{"formula": "orthorhombic Ag2 Al1 In15 Mn1 Se18", "sg": "Pmm2, #25", "xc": "ML-HSE06", "estimated band gap [eV]": 0.83}
{"formula": "orthorhombic Ni1 O3 Ra1", "sg": "Pnma, #62", "xc": "ML-HSE06", "estimated band gap [eV]": 3.10}
{"formula": "tetragonal Ba18 Ni1 O36 Zr8", "sg": "I4/mmm, #139", "xc": "ML-HSE06", "estimated band gap [eV]": 2.37}
{"formula": "monoclinic Mo1 S5 W1", "sg": "P2_1/c, #14", "xc": "ML-HSE06", "estimated band gap [eV]": 1.46}